Estimated by a model fitted to DFT

[ML-predicted r2SCAN+rVV10] hexagonal Zr5Al3C(10-11) on an orthorhombic InS(010) substrate (remark: this method failed a lab check: work of separation): ideal work of separation (W_sep) = 2.65 J/m^2
[ML-predicted r2SCAN+rVV10] trigonal BaSb2O6(10-12) on a cubic GaP(100) substrate: ideal work of separation (W_sep) = 1.97 J/m^2